Machine-learning estimates, not calculations

ML-HSE06 gives a complex of a vacancy on the O site and interstitial Cu in monoclinic HfO2 a stabilization energy of the pair in v_O(+2) + Cu_i(+2) → v_O–Cu_i(+4) of -0.62 eV.